# Output of a DFT surrogate for materials that may not exist

At the ML-r2SCAN+rVV10 level, H22N7O4F7 in P-31c shows an electron effective mass of 0.74 m0. According to ML-HSE06 with spin-orbit coupling where it matters, over all directions, tetragonal Cd4OS3 in No. 121 has an electron effective mass of 0.162 m0. At the ML-r2SCAN+rVV10 level, orthorhombic CaFe2Se4 in No. 66 shows an electron effective mass of 1.74 m0. At the ML-r2SCAN+U+rVV10 level, monoclinic K4RbCe2TlCl12 in No. 4 shows an electron effective mass of 48 m0. At the ML-r2SCAN+rVV10 level, triclinic UH12C8O6 in No. 2 shows an electron effective mass of 42 m0. According to ML-r2SCAN, trigonal RbAlW2O8 in No. 164 has an electron effective mass of 5.7 m0. According to ML-r2SCAN+U, triclinic Rb2Na3Cr5I8Cl12 in No. 1 has an electron effective mass of 8.2 m0. According to ML-r2SCAN, Sr6SiO8 in Fm-3m has an electron effective mass of 0.46 m0. At the ML-r2SCAN level, triclinic BaMnSn6O8 in No. 2 shows an electron effective mass of 0.69 m0. According to ML-r2SCAN, Ge2S3 in C2 has an electron effective mass of 0.87 m0. At the ML-r2SCAN level, orthorhombic BaNdSn2S6 in No. 26 shows an electron effective mass of 0.47 m0. At the ML-HSE06 with spin-orbit coupling where it matters, over all directions level, monoclinic CaZr9GeSe3S17 in No. 11 (carriers: electrons) shows an electron effective mass of 0.84 m0. According to ML-r2SCAN+rVV10, tetragonal Ti2Co2SnSe in No. 115 has an electron effective mass of 1.63 m0. At the ML-r2SCAN+rVV10 level, triclinic Co4H4ClAgN2S in No. 2 shows an electron effective mass of 2.9 m0. According to ML-r2SCAN, Ta7AlB7SbO32 in P-421c has an electron effective mass of 2.73 m0. According to ML-r2SCAN+U, monoclinic MnFe4Si5NiO18 in No. 14 has an electron effective mass of 29 m0.